Surrogate-model predictions

baddeleyite-type HfO2, N(O)–V(Hf) pair by ML-predicted HSE06 (remark: shallow levels aren't counted) → (5-/3-) CTL above the VBM 3.26 eV